Estimated by a model fitted to DFT

Crystal  Space group  System  Theory  Result
monoclinic HfO2  P21/c  Te_O-La_Hf pair  ML-estimated HSE06 hybrid DFT  binding energy (La_Hf⁻ + Te_O²⁻ -> (La_Hf-Te_O)³⁻, energy released on pairing) 0.45 eV
corundum (Al2O3)  -  C_i-Sb_Al pair  ML-HSE06 hybrid DFT  binding energy (neutral pair from neutral constituents, energy released on pairing) 2.13 eV